Machine-learning estimates, not calculations

Hf0.5Zr0.5O2 in hafnia's polar orthorhombic form, with Hf and Zr in alternate (001) planes, substitutional Ga on the Zr site adjacent to interstitial O | surrogate HSE06 | equilibrium binding energy at the host's own trapped hole's level: 0.71 eV
monoclinic ZrO2, interstitial chromium beside silicon at a zirconium site | surrogate HSE06 | equilibrium binding energy at the host's own trapped hole's level: 0.73 eV
β-Si3N4, Sc at a site normally held by Si as a nearest neighbour of Ge at a site normally held by Si | ML-predicted HSE06 | binding energy (positive if they attract) (Ge_Si(0) + Sc_Si(0) → Ge_Si–Sc_Si(0)): 0.02 eV
hafnon (HfSiO4), substitutional barium on the silicon sublattice paired with cadmium substituting for silicon | estimated HSE06 | fixed-charge binding energy for Ba_Si(0) + Cd_Si(-2) → Ba_Si–Cd_Si(-2): 0.69 eV